CaTl2GeCl6 (Pmmm) | ML-r2SCAN+rVV10 shifted to the HSE06 gap | index of refraction n for 589 nm light: 2.06
ScAuBaTe3 (P21/m) | ML-r2SCAN+rVV10 shifted to the HSE06 gap | index of refraction n for 589 nm light: 3.71